La2MgCo2 (P4/mbm), (310) surface / ML-DFT (r2SCAN) / workfunction: 3.0 eV